A fitted model's guesses for possibly hypothetical materials (not simulated directly)

Task: estimate the ML-r²SCAN+rVV10 result for Y8Th4Br9N3Cl6 (#12).
Answer: bulk modulus K 30.6 GPa

Q: What does ML-HSE06 give for Sr8ZnN6 (#21)?
A: The enthalpy of formation is -0.43 eV per atom.

Q: What does ML-BEEF-vdW, on RPBE's structures give for the VCrGe2(20-1) surface (#12)?
A: The BEEF-vdW nitrogen adsorption energy E_ads is -0.36 eV.

Q: What does ML-r²SCAN give for the (0001) surface of Mo6N5 (P63/mmc)?
A: The work function is 5.74 eV.

Q: What does ML-r²SCAN+D3 give for Se72As28 glass (remark: a learned potential made the glass)?
A: The predicted band gap Eg excluding band-tail states is 1.62 eV.

Task: estimate the ML-r²SCAN result for In7IrVO8 (#216).
Answer: orientation-averaged linear expansion coefficient α(300 K) 7.2 ppm/°C

Task: estimate the ML-r²SCAN+rVV10 result for Nb2O5-HfO2-TiO2 glass (molar ratio 26.6:50.6:22.8) (remark: a learned potential made the glass).
Answer: formation energy per atom -3.26 eV per atom

Task: estimate the ML model of a learned potential result for amorphous Y55Mg25Sb11La9 oxide.
Answer: density ρ 4.76 g/cm^3

Q: What does ML-r²SCAN+rVV10 give for Tl2ThSe3 (#46)?
A: The shear elastic modulus is 15.1 GPa.

Task: estimate the ML-r²SCAN result for Ba3Ge5 (#63).
Answer: electron-phonon resistivity at 300 K 121 μΩ·cm

Task: estimate the ML-r²SCAN result for Cd2FeO2 (#166).
Answer: bulk modulus K 111 GPa

Task: estimate the ML-r²SCAN result for NaCuMgTe2 (#156).
Answer: bulk modulus K 36.9 GPa